README: all listed values are machine-learned estimates of what the stated method would give and should not be cited as calculations or measurements. Some random noise has been added.

Modelling the Ta_Zn substitutional defect paired with an interstitial Ti atom at nearest-neighbour distance in zinc-blende ZnTe with estimated HSE06, one finds that the neutral complex binding energy is 1.9 eV.
For a single Pd interstitial at the interface of amorphous PrYO3 on Ge(001) (remark: an idealized interface; a learned potential made the glass), the dopant segregation energy expected from estimated r2SCAN is -0.67 eV.
The short answer is that the estimated HSE06 pair binding energy (energy of the isolated neutral defects minus that of the neutral pair) for the nearest-neighbour configuration of Ba substituting for Ge and one Ag atom in an interstitial position in SiGe, ordered as zinc blende (the real alloy is random) is 2.4 eV.
We consider one Na atom in an interstitial position directly beside interstitial vanadium in Ge, for which the estimated HSE06 binding energy (drop in energy from two distant neutral defects to one neutral pair) is about 0.63 eV.
Estimated interfacial segregation energy (energy at the preferred interface site, taking the semiconductor interior as zero) for an interface between PtGe and Si(111) containing one Pt atom in an interstitial position (remark: an idealized interface) (estimated r2SCAN): -1.5 eV.
Q: What is the estimated r2SCAN best-site segregation energy (interface minus semiconductor interior) for the amorphous La2O3/Si(001) interface with Sn at a site normally held by Si (remark: an idealized interface; a learned potential made the glass)? A: about 0.1 eV.
Density functional theory with estimated HSE06 puts the binding energy for Si (Fd-3m) containing the Fe_i defect and the Cl_i defect as nearest neighbours (remark: all defects neutral) at 0.0 eV.
According to estimated HSE06, the pair stabilization energy (energy saved by combining two neutral defects into a neutral complex) for the nearest-neighbour pair of one C atom in place of a host Ga atom and a single Pt atom replacing Ga in GaP equals about 0.39 eV.
Estimated HSE06 | a defect pair in Si (Fd-3m) with substitutional Cu next to an interstitial Nb atom | pair dissociation energy (energy needed to split the neutral pair into isolated neutral defects) | 2.37 eV
Note on interstitial Zr at the interface that Si(110) forms with V3Ge (remark: an idealized interface): bulk-to-interface segregation energy with estimated r2SCAN is -3.0 eV.
The estimated r2SCAN+rVV10 functional places the relaxed work of adhesion for Pt(111) on rock salt-type MgO(110) with Mn at a coverage of 2/3 ML between them (remark: this method failed a lab check: a work of adhesion's change between two substrates) at 2.85 J/m2.
The dopant segregation energy (positive if the dopant prefers the semiconductor interior to every interface site) that estimated r2SCAN assigns to Be substituting for Ge located at the Ge(001)/Pt boundary (remark: an idealized interface) is about -1.0 eV.
Within the estimated r2SCAN+rVV10 approximation, the relaxed work of separation (cost per unit area of detaching the film, with the impurity on the more favourable face) for In(101) on FeB-type HfSi(111) with C at a dose of 1.0e15 cm^-2 trapped beneath the film (remark: this method has passed no lab check, and failed one on pairs that react) takes the value about 1.0 J/m².
Turning to θ-Al2O3 containing an interstitial Mo atom and an extra F atom between lattice sites as nearest neighbours, the estimated HSE06 neutral complex binding energy amounts to 5.3 eV.
Note that the estimated r2SCAN solute segregation energy (energy with the dopant at its preferred interface site less that with it in the semiconductor) for Zr2Ag (relaxed from COD 1509570) on Ge(001) with an interstitial Cr atom at the interface (remark: an idealized interface) is -2.8 eV.
This section concerns In substituting for Si at the boundary between Si(001) and a film of Sn (white tin) (remark: an idealized interface), whose segregation energy (final minus initial energy as the dopant leaves the semiconductor interior for the best interface site) in estimated r2SCAN is -1.14 eV.
System: Ir(111) bonded to B-type pentoxide-type Ta2O5(111) with 2.0 Si atoms per square nanometre in between (remark: this method failed a lab check: a work of adhesion's change between two substrates); functional: estimated r2SCAN+rVV10; relaxed work of separation (cost per unit area of detaching the film, with the impurity on the more favourable face): about 1.4 J/m2.
